Formula	Space group	System	Functional	Remark	Result
R-3m YOF(0001) on P-1 HfZrO4(101) [baddeleyite (-101)]	-	-	ML-r²SCAN+rVV10 with HSE06 band edges	-	valence band discontinuity ΔE_v (positive if higher in YOF) -0.40 eV
LaOI bilayer	-	-	ML-r²SCAN+rVV10	this method failed a lab check	reversible work of separation per unit interface area 0.257 J/m^2
amorphous 38.9Nb2O5–61.1SrO (mol%)	-	-	ML-r²SCAN with HSE06's shift	a learned potential made the glass; this method failed a lab check	estimated Tauc optical gap 4.67 eV
amorphous W46Sb31Se23	-	-	ML-r²SCAN+rVV10	a learned potential made the glass	elastic modulus 66 GPa
orthorhombic MnGa2WO8	Cmmm	-	ML-r²SCAN+U	without LO-TO splitting	maximum zone-center phonon frequency (no LO-TO splitting) 875 cm^-1
orthorhombic LaCu5Si3	Cmcm	(023) facet	ML-r²SCAN+rVV10	-	surface formation energy 1.57 J/m^2
Sc4Mg3Pd	P4/mmm	neutral Sc vacancy, Sc-rich	ML-r2SCAN meta-GGA	-	formation energy 1.57 eV
amorphous Sn85Si8Ga7 oxide	-	-	ML-r2SCAN meta-GGA	a learned potential made the glass	static dielectric constant 13.8
K4CoCuO4	P-1	-	ML-HSE06 hybrid DFT	-	estimated VBM–CBM gap 3.22 eV
NaCrTiO4	P21/m	-	ML-HSE06 hybrid DFT	-	estimated VBM–CBM gap 3.78 eV
Li24MnS13(S2)	P-1	-	ML-HSE06 hybrid DFT	-	E_f -1.29 eV atom⁻¹
orthorhombic Sc2CuSn4	Amm2	-	ML-r2SCAN meta-GGA	-	shear modulus μ 35.6 GPa
amorphous Zr0.9La0.1O1.19N0.51 on monolayer WSe2	-	-	ML-r²SCAN with hybrid band edges	a learned potential made the glass; this method failed a lab check	conduction band offset (barrier for electrons) 1.22 eV
Hg0.3125Zn0.5625Mg0.125S/ZnSeTe (Te content 12.5%) heterojunction, coherently strained to (110)-oriented GaAs	-	-	ML-HSE06+SOC	this method failed a lab check	valence band discontinuity ΔE_v (positive if higher in Hg0.3125Zn0.5625Mg0.125S) -0.66 eV
BaSr(CN2)2	Pbca	-	ML-r2SCAN meta-GGA	without LO-TO splitting	maximum zone-center phonon frequency (no LO-TO splitting) 2108 cm^-1
amorphous Sb23Te36S41	-	-	ML-r²SCAN+rVV10	a learned potential made the glass	elastic modulus 19.9 GPa